These notes report only estimates from a machine-learned model of what the named methods would give, not calculations or measurements. Some random noise has been added.

We consider a layer of NiAl(110) on a substrate of VC(001) with Cl at an areal density of 13.0 nm^-2 sandwiched between them (remark: not checked against measurements), for which the ML-estimated r2SCAN relaxed adhesion energy (work per area to split the interface, minimized over which surface keeps the impurity) is 0.0 J/m².
For the O_i-As_C complex in C (Fd-3m, No. 227), ML-estimated HSE06 gives the binding energy of the complex (energy released on pairing) for neutral pair from neutral constituents as about 3.8 eV.
Entry for a defect pair in 1L-MoS2 with the Mn adatom next to Li occupying one Mo site: ML-estimated HSE06 defect binding energy (pair and separate parts all uncharged, positive means bound) = about 5.2 eV.
Checked the ML-estimated r2SCAN+rVV10 interfacial work of separation (both surfaces relaxed, impurity retained by the one that binds it more strongly) for the Zn(0001)/Li2O(110) stack with 11.9 B atoms per square nanometre between the layers (remark: this method failed a lab check: a work of adhesion's change between two substrates) and got 1.0 J/m².
